A fitted model's guesses for possibly hypothetical materials:

At the ML-HSE06 hybrid DFT level, TlCdPO₄ (space group P2₁) shows a high-frequency dielectric constant ε_∞ of 3.3.
At the ML-r2SCAN+rVV10 level, 2L-TaReTe₄ (remark: this method failed a lab check) shows a reversible work of separation per unit interface area of 0.35 J m-2.
At the ML-r2SCANh level, Tl₂Ag₂MgZn₃As₄Se₁₂ (space group P1̄) shows an estimated bandgap of 2.2 eV.
According to ML-r2SCAN meta-GGA, lithium hexafluoroplatinate(IV) (Li₂PtF₆) (space group Immm) has an effective mass of electrons of 2.7 m_e.
According to ML-HSE06 hybrid DFT, a Se-site vacancy (V_Se) in Zn₂InAsSe₂ (space group Imm2) (remark: further charges may be stable) has a (0/-) thermodynamic transition level above the valence band edge of 1.5 eV.
According to ML-r2SCAN+rVV10 with HSE06 band edges, TiN (001)/YF₃ (111) (β-YF3 type) has a Φ_Bn of 2.7 eV.
According to ML-HSE06+SOC, Ge/Al₀.₅Ga₀.₅As₀.₇₅Sb₀.₂₅, coherently strained to (001)-oriented GaAs (remark: this method failed a lab check) has a band offset CBM(second layer) − CBM(first layer) of 0.2 eV.
At the ML-r2SCAN+rVV10 level, Na₂KAgO₂ (space group P4̄3m) shows an estimated bandgap of 1.9 eV.
According to ML-r2SCAN meta-GGA, LaAl₂Si₂ (space group I4/mmm) has a mean linear CTE at 300 K of 13 ppm/°C.
At the ML-r2SCAN meta-GGA level, the (100) facet of barium metatantalate (BaTa₂O₆) (space group Pbam) shows an E_vac − E_VBM of 6.1 eV.
At the ML-r2SCAN meta-GGA level, the PdSb/diamond (110) contact shows an interface energy E_int of 4.5 J m-2.
According to ML-r2SCAN meta-GGA, Ta4Ag2Se5O5F2 (space group C2/c) has an estimated bandgap of 1.2 eV.
According to ML-r2SCAN+rVV10, the (110) facet of Zn₃FeO₄ (space group Pmn2₁) has an E_vac − E_VBM of 4.4 eV.
According to ML-r2SCAN meta-GGA, Zr₆P₂S (space group C2/m) has a Drude plasma frequency of 2.8 eV.
At the ML-r2SCAN+rVV10 level, the (131) facet of WSi₂O₇ (space group C2) shows an E_vac − E_VBM of 8.1 eV.
According to ML-r2SCAN+rVV10, 2L-TiPdI (remark: this method failed a lab check) has a reversible work of separation per unit interface area of 0.30 J m-2.